1. TlCoZrSe3 (P21/m, #11), (001) surface: ML-r2SCAN+rVV10 ionization potential 4.56 eV
2. HgAl2Se4 (P-3c1, #165): ML-GW (G₀W₀@HSE06) predicted band gap 2.48 eV
3. Hf7Te4PbO28 (Cm, #8): ML-r2SCAN meta-GGA bulk modulus 160 GPa
4. Ba4Al3Zn3Ir (C2/m, #12): ML-r2SCAN meta-GGA plasma frequency 2.52 eV
5. BeAlRhSe4 (Imma): ML-r2SCAN, with PBEsol+U's ε∞ static dielectric constant 13.9
6. MgV6O15 (Amm2, #38): ML-HSE06 hybrid DFT predicted band gap 2.04 eV
7. monolayer BiOBr on TaS2: ML-r2SCAN+rVV10 with HSE06 band edges (remark: this method failed a lab check) electron barrier 1.23 eV
8. CdGeAs2 (cadmium germanium arsenide) (I-42d, #122), technetium interstitial defect (Tc_i): an ML model of the study of a defect (r2SCAN, against HSE06's band edges) (remark: further charges may be stable) defect's formation energy in mid-gap, under the growth that favours it 3.12 eV
9. CuTi16V7O40 (P-1, #2): ML-r2SCAN+U predicted band gap 0.33 eV
10. BaZnSn2 (Cmcm): ML-r2SCAN meta-GGA shear modulus 24.3 GPa
11. LaY7O12 (C2/c, #15): ML-r2SCAN meta-GGA (remark: without LO-TO splitting) highest zone-center phonon 588 cm-1
12. CrSc2TaO6 (C2/m): ML-r2SCAN+U predicted band gap 0.62 eV
13. amorphous Co35Fe34Mg14B17: ML-r2SCAN meta-GGA (remark: a learned potential made the glass; the modulus is about 15% above a fully relaxed glass's) Young's modulus 138 GPa
14. Na2PtS2 (Cmc21, #36): ML-r2SCAN meta-GGA static dielectric constant 10.4
15. CH2O2·HF (Pnma, #62): ML-DD-r2SCANH predicted band gap 10.96 eV
16. BaMo2O6 (P-1, #2), (103) surface: ML-r2SCAN+rVV10 surface energy 0.73 J/m2
17. SrZrO3/K0.5Na0.5TaO3 heterostructure on a (001) SrHf0.5Sn0.5O3 substrate: an ML model of a dielectric-dependent hybrid + spin-orbit coupling (remark: this method failed a lab check) hole barrier from the first layer into the second -0.51 eV
18. amorphous Si0.53La0.47O0.252N1.009: ML-r2SCAN with HSE06's shift (remark: a learned potential made the glass; this method failed a lab check) predicted Tauc gap 3.45 eV
19. amorphous (Al2O3)0.316(SiO2)0.592(SrO)0.092: ML-HSE06 hybrid DFT (remark: a learned potential made the glass) predicted gap with tail states 5.56 eV
20. Sn2O(SO4) (P-421c), Al on Sn's site: ML-r2SCAN with HSE06 band edges (remark: further charges may be stable) transition level above valence band (+1/0) 2.88 eV
21. Sc3IrAu2 (P4/mmm, #123), neutral scandium vacancy (V_Sc), Sc-rich limit: ML-r2SCAN meta-GGA formation energy 2.20 eV
22. CaInAg2 (R-3m): ML-r2SCAN meta-GGA plasma frequency 5.97 eV
23. CaZr2TeO8 (Cmmm, #65), nitrogen incorporated on the tellurium sublattice (N_Te), at the defect's most favorable μ limit: ML-r2SCAN with HSE06 band edges (remark: further charges may be stable) formation energy with Fermi level in mid gap 6.14 eV
24. amorphous Al47Si45La8 oxide: ML-HSE06 hybrid DFT (remark: a learned potential made the glass) predicted gap with tail states 5.58 eV